{"formula": "Ca₃Mg₂As₂S₂", "sg": "R3m, #160", "xc": "ML-r2SCAN+rVV10", "vibrational Helmholtz free energy at 100 K [meV atom⁻¹]": 33.2}
{"formula": "ZnMoO₄", "sg": "P2/c, #13", "xc": "ML-DFT-r2SCAN", "vibrational Helmholtz free energy at 100 K [meV atom⁻¹]": 68.5}
{"formula": "LiTeO₃", "sg": "P2₁/m, #11", "xc": "ML-DFT-r2SCAN", "vibrational Helmholtz free energy at 100 K [meV atom⁻¹]": 68.2}
{"formula": "Nb₅Se₂S₂", "sg": "C2/m, #12", "xc": "ML-DFT-r2SCAN", "vibrational Helmholtz free energy at 100 K [meV atom⁻¹]": 34.1}
{"formula": "MgSiSb₂", "sg": "I-42d, #122", "xc": "ML-r2SCAN+rVV10", "vibrational Helmholtz free energy at 100 K [meV atom⁻¹]": 29.0}
{"formula": "SrCa3Ge2", "sg": "Pmc21", "xc": "ML-DFT-r2SCAN", "vibrational Helmholtz free energy at 100 K [meV atom⁻¹]": 19.1}
{"formula": "KScTe2", "sg": "R-3m", "xc": "ML-r2SCAN+rVV10", "vibrational Helmholtz free energy at 100 K [meV atom⁻¹]": 15.4}
{"formula": "CsPd₂O₃", "sg": "Fmm2, #42", "xc": "ML-DFT-r2SCAN", "vibrational Helmholtz free energy at 100 K [meV atom⁻¹]": 52.6}